Approximate values from a learned model for known or invented materials (not simulated directly)

When BiCa4As2 [I-42d] is calculated with ML-r²SCAN+rVV10, the bare Drude plasma energy is 1.9 eV. When SrPd3Zn [Imma] is calculated with ML-DFT (r2SCAN), the bare Drude plasma energy is 3.9 eV. We ran ML-DFT (r2SCAN) on AlMgAg [P-62m] and found that its bare Drude plasma energy is 6.1 eV. When BaPdNi [P-62m] is calculated with ML-DFT (r2SCAN), the bare Drude plasma energy is 2.1 eV. We ran ML-DFT (r2SCAN) on Al2NiY2 [C2/m] and found that its bare Drude plasma energy is 3.0 eV. We ran ML-DFT (r2SCAN) on Pd22Cu4Ga2Al9Mn3 [Pmmm] and found that its bare Drude plasma energy is 4.3 eV. When Ru3Ni3Co2Nb4Sr6 [I4/mmm] is calculated with ML-DFT (r2SCAN), the bare Drude plasma energy is 2.5 eV. We ran ML-DFT (r2SCAN) on Rh4AgMg5 [P4/mmm] and found that its bare Drude plasma energy is 5.8 eV. We ran ML-DFT (r2SCAN) on Ti4C3 [C2/m] and found that its bare Drude plasma energy is 3.3 eV. When SnInZn2Sc4Hf [I4mm] is calculated with ML-DFT (r2SCAN), the bare Drude plasma energy is 2.5 eV. We ran ML-DFT (r2SCAN) on Pd5Os2Y [I4/mmm] and found that its bare Drude plasma energy is 4.0 eV. We ran ML-DFT (r2SCAN) on Rh3Pd14Ni18 [I4/mmm] and found that its bare Drude plasma energy is 5.4 eV. We ran ML-DFT (r2SCAN) on SrCuAgP [Cmmm] and found that its bare Drude plasma energy is 4.1 eV. When Hf3ScSb6 [C2/m] is calculated with ML-DFT (r2SCAN), the bare Drude plasma energy is 3.0 eV. When Bi3Lu2Sm [Cm] is calculated with ML-DFT (r2SCAN), the bare Drude plasma energy is 2.2 eV. When AuMg11Ba [C2/m] is calculated with ML-DFT (r2SCAN), the bare Drude plasma energy is 4.2 eV.